formula	symmetry	system	theory	remark	result
Na3Ac3US8	No. 2	-	ML-r2SCAN+rVV10	-	calculated density 4.91 g/cm3
La6SiP2Se3	No. 12	-	ML-r2SCAN+rVV10	-	ε_2 at 0.5 eV excluding the intraband (Drude) term 2.57
ordered Ca3BiAs0.5P0.5	No. 14	O incorporated on the As sublattice, in the growth that favours it most	ML-r2SCAN+rVV10 with HSE06 band edges	further charges may be stable	formation energy in the +1 charge state with the Fermi level at the valence band maximum 0.71 eV
Mg3MoO6	R3	-	ML-r2SCAN+U, of the electrons alone, at long wavelengths	-	refractive index 2.05